Surrogate-model predictions

Formula	Space group	System	Functional	Remark	Result
monoclinic HfO2	P21/c	first-neighbour pair formed by a single K atom replacing Hf and a vacant Hf site	ML-HSE06	shallow levels aren't counted	-3/-5 transition level relative to the CBM (downward) 3.09 eV
β-Si3N4	-	B_Si-V_Si pair	estimated HSE06	shallow levels aren't counted	transition level below conduction band (0/-1) 4.44 eV